Surrogate-model predictions

## LiTl(111)/Pt(100) interface
ML-predicted r2SCAN+rVV10 results
work of separation: 3.55 J m⁻²

## Pb2ZrTiO6(100) [perovskite (110)]/TmOI(001) interface
ML-predicted r2SCAN+rVV10 results
work of separation: 0.32 J m⁻²

## LiGa(111)/Nb3Sn(111) interface
ML-predicted r2SCAN+rVV10 results
work of separation: 2.58 J m⁻²

## P63/mmc CuS(0001) on Fd-3m YNi2(111)
ML-predicted r2SCAN+rVV10 results
work of separation: 3.19 J m⁻²